MgBaBr₇Cl (space group No. 145) by ML-r2SCAN+rVV10 → net magnetic moment μ 0.000 μB/atom
I4/mmm Cs2HgO2(001) on P42/mnm SnO2(101) by ML-r2SCAN+rVV10 → interface dipole Δ -2.73 eV
Ti₈H₁₀Br₂N₆O₂Be (space group No. 2) by ML-r2SCAN+SOC → r2SCAN+SOC band gap 0.83 eV
B2AsP (space group I-42d), interstitial Cu by ML-r2SCAN+rVV10, against HSE06's band edges → min(ET − EV, EC − ET) for the deepest defect level 0.298 eV